ML estimates for real and hypothetical materials

tetragonal FeTiSbO₆ (P4₂nm) by ML-r²SCAN+U => lattice vibrational free energy at 200 K 65.4 meV/atom